{"compound": "Si4Hg3Te6Au6S9", "space_group": "C2", "system": "Te vacancy, in the growth that favours it most", "method": "ML-r2SCAN with HSE06 band edges", "remark": "further charges may be stable", "ΔHf (EF = E_VBM + Eg/2) [eV]": 0.94}
{"compound": "ordered Hg0.25Zn0.75S", "space_group": "Pmn2_1", "system": "point defect Mg_{Zn}", "method": "an ML model of the study of a defect (r2SCAN, against HSE06's band edges, with one trapped carrier's self-interaction removed)", "remark": "further charges may be stable", "formation energy of the defect with the Fermi level at mid-gap, under growth conditions that favour it [eV]": 0.04}
{"compound": "TcSeS", "space_group": "F-43m", "system": "point defect Se_{S}, at the defect's most favorable μ limit", "method": "ML-r2SCAN+rVV10 with HSE06 band edges", "remark": "further charges may be stable", "ΔHf (EF = E_VBM + Eg/2) [eV]": 0.00}
{"compound": "CaY2Se4", "space_group": "P2/m", "system": "interstitial H, in the growth that favours it most", "method": "ML-r2SCAN+rVV10 with HSE06 band edges", "remark": "further charges may be stable", "ΔHf (EF = E_VBM + Eg/2) [eV]": 1.31}
{"compound": "Ga2Sn2O7", "space_group": "P21/c", "system": "Ni on Ga's site, in the growth that favours it most", "method": "ML-r2SCAN with HSE06 band edges", "remark": "further charges may be stable", "ΔHf (EF = E_VBM + Eg/2) [eV]": 1.10}
{"compound": "ordered LiTa0.5Nb0.5O3", "space_group": "R3", "system": "point defect Rh_{Li}, at the defect's most favorable μ limit", "method": "ML-r2SCAN with HSE06 band edges", "remark": "further charges may be stable", "ΔHf (EF = E_VBM + Eg/2) [eV]": -0.76}
{"compound": "Sr5As2S2", "space_group": "Pmc2_1", "system": "point defect Vac_{As}, at the defect's most favorable μ limit", "method": "ML-r2SCAN+rVV10 with HSE06 band edges", "remark": "further charges may be stable", "ΔHf (EF = E_VBM + Eg/2) [eV]": 0.24}
{"compound": "Cd5OS4", "space_group": "I-4m2", "system": "point defect Tl_{Cd}, at the defect's most favorable μ limit", "method": "ML-r2SCAN with HSE06 band edges", "remark": "further charges may be stable", "ΔHf (EF = E_VBM + Eg/2) [eV]": 0.27}
{"compound": "Mg3Mo2O9", "space_group": "P21/m", "system": "interstitial B", "method": "an ML model of the study of a defect (r2SCAN, against HSE06's band edges)", "remark": "further charges may be stable", "formation energy of the defect with the Fermi level at mid-gap, under growth conditions that favour it [eV]": 2.37}
{"compound": "NaNi2Si3O8(OH)", "space_group": "P-1", "system": "point defect Vac_{Ni}, at the defect's most favorable μ limit", "method": "ML-r2SCAN with HSE06 band edges", "remark": "further charges may be stable", "ΔHf (EF = E_VBM + Eg/2) [eV]": 1.13}
{"compound": "Ag2Ga2SeS3", "space_group": "C2", "system": "Pd on Ga's site", "method": "an ML model of the study of a defect (r2SCAN, against HSE06's band edges)", "remark": "further charges may be stable", "formation energy of the defect with the Fermi level at mid-gap, under growth conditions that favour it [eV]": 1.71}
{"compound": "ordered Mg0.25Hg0.75S", "space_group": "P-43m", "system": "point defect Vac_{S}, at the defect's most favorable μ limit", "method": "ML-r2SCAN with HSE06 band edges", "remark": "further charges may be stable", "ΔHf (EF = E_VBM + Eg/2) [eV]": 0.79}
{"compound": "AlF3", "space_group": "R-3c", "system": "point defect Mg_{i}, at the defect's most favorable μ limit", "method": "ML-r2SCAN with HSE06 band edges", "remark": "further charges may be stable", "ΔHf (EF = E_VBM + Eg/2) [eV]": -0.25}
{"compound": "Cu2GeTeS2", "space_group": "Imm2", "system": "neodymium-on-copper substitution", "method": "an ML model of the study of a defect (r2SCAN, against HSE06's band edges)", "remark": "further charges may be stable", "formation energy of the defect with the Fermi level at mid-gap, under growth conditions that favour it [eV]": 2.74}
{"compound": "MgV2O6", "space_group": "C2/m", "system": "point defect Si_{V}", "method": "an ML model of the study of a defect (r2SCAN, against HSE06's band edges)", "remark": "further charges may be stable", "formation energy of the defect with the Fermi level at mid-gap, under growth conditions that favour it [eV]": 2.17}
{"compound": "Sr5Mo2N7", "space_group": "P-1", "system": "point defect B_{N}, at the defect's most favorable μ limit", "method": "ML-r2SCAN with HSE06 band edges", "remark": "further charges may be stable", "ΔHf (EF = E_VBM + Eg/2) [eV]": 2.58}
{"compound": "AlP", "space_group": "F-43m", "system": "Zn on Al's site", "method": "an ML model of the study of a defect (r2SCAN, against HSE06's band edges)", "remark": "further charges may be stable", "formation energy of the defect with the Fermi level at mid-gap, under growth conditions that favour it [eV]": 0.46}
{"compound": "Sr2PO3N", "space_group": "Pnma", "system": "point defect La_{Sr}, at the defect's most favorable μ limit", "method": "ML-r2SCAN with HSE06 band edges", "remark": "further charges may be stable", "ΔHf (EF = E_VBM + Eg/2) [eV]": 0.21}
{"compound": "Na3AlP2", "space_group": "P-1", "system": "point defect Vac_{Al}, at the defect's most favorable μ limit", "method": "ML-r2SCAN+rVV10 with HSE06 band edges", "remark": "further charges may be stable", "ΔHf (EF = E_VBM + Eg/2) [eV]": 1.70}
{"compound": "InTeSe3", "space_group": "C2/m", "system": "point defect Sn_{Te}, at the defect's most favorable μ limit", "method": "ML-r2SCAN+rVV10 with HSE06 band edges", "remark": "further charges may be stable", "ΔHf (EF = E_VBM + Eg/2) [eV]": 0.36}
{"compound": "Y6TeO12", "space_group": "R-3", "system": "point defect N_{O}, at the defect's most favorable μ limit", "method": "ML-r2SCAN with HSE06 band edges", "remark": "further charges may be stable", "ΔHf (EF = E_VBM + Eg/2) [eV]": 3.56}
{"compound": "BiAsTeSe2", "space_group": "R3m", "system": "point defect Bi_{As}, at the defect's most favorable μ limit", "method": "ML-r2SCAN+rVV10 with HSE06 band edges", "remark": "further charges may be stable", "ΔHf (EF = E_VBM + Eg/2) [eV]": 0.03}
{"compound": "CdBeSe2", "space_group": "Pna2_1", "system": "point defect C_{Se}, at the defect's most favorable μ limit", "method": "ML-r2SCAN with HSE06 band edges", "remark": "further charges may be stable", "ΔHf (EF = E_VBM + Eg/2) [eV]": 3.64}
{"compound": "CuGaO2", "space_group": "P6_3/mmc", "system": "point defect Cu_{Ga}, at the defect's most favorable μ limit", "method": "ML-r2SCAN with HSE06 band edges", "remark": "further charges may be stable", "ΔHf (EF = E_VBM + Eg/2) [eV]": 0.39}